(100)-oriented cubic IrAsTe surface [P2_13] by ML-r2SCAN+rVV10 -> ionisation energy 5.09 eV